ML estimates for materials that may not exist.

Au2Bi on GaN(000-1)
functional: ML-r2SCAN
areal energy density of the interface: 1.07 J m-2

AuGa2 contact to β-Ga2O3 (010)
functional: ML-r2SCAN
areal energy density of the interface: 1.15 J m-2